Estimates for ideal, clean interfaces

* rhombohedral NaRhO2(10-14) on top of triclinic In4Sn3O12(001): surrogate r2SCAN+rVV10 ideal work of separation 1.7 J m-2
* hexagonal Nb2GaC(0001) on top of orthorhombic YSi(001): surrogate r2SCAN+rVV10 ideal work of separation 3.1 J m-2
* tetragonal ZrSiSe(001) on top of hexagonal NiAs(10-10): surrogate r2SCAN+rVV10 ideal work of separation 0.5 J m-2
* Zn(0001)–Sr-terminated SrHfO3(101) (orthorhombic perovskite structure) interface: surrogate r2SCAN+rVV10 (remark: this method failed a lab check: a work of adhesion's change between two substrates) ideal work of separation 0.9 J m-2
* rhombohedral LiPb(11-20) on top of orthorhombic Fe3Al2Si4(010): surrogate r2SCAN+rVV10 ideal work of separation 1.7 J m-2
* cubic NdCd(100) on top of tetragonal Hf3Ge(100): surrogate r2SCAN+rVV10 ideal work of separation 3 J m-2
* hexagonal YSi2(10-10) on top of tetragonal MnPt(001): surrogate r2SCAN+rVV10 ideal work of separation 4.1 J m-2
* orthorhombic CaSnO3(010) on top of cubic LiF(100): surrogate r2SCAN+rVV10 ideal work of separation 1.1 J m-2
* Fd-3m HfMo2(110) on Pm-3m Rb3AuO(110): surrogate r2SCAN+rVV10 (remark: this method failed a lab check: work of separation) ideal work of separation 1.9 J m-2
* hexagonal ZrNi3(0001) on top of cubic Au(111): surrogate r2SCAN+rVV10 ideal work of separation 3.3 J m-2
* tetragonal Ti5Si4(100) on top of rhombohedral MgAl2Se4(0001): surrogate r2SCAN+rVV10 (remark: this method failed a lab check: work of separation) ideal work of separation 0.5 J m-2
* tetragonal NbAs(001) on top of tetragonal Hf5Te4(110): surrogate r2SCAN+rVV10 ideal work of separation 2.5 J m-2